Estimates for ideal, clean interfaces

Q: What does estimated r2SCAN+rVV10 give for TiAl3(101) deposited on K2S3(110) (remark: this method failed a lab check: work of separation)?
A: The work of separation W_sep is 1.33 J m-2.

Q: What does estimated r2SCAN+rVV10 give for WC(10-10) deposited on NbAs(001)?
A: The work of separation W_sep is 5.07 J m-2.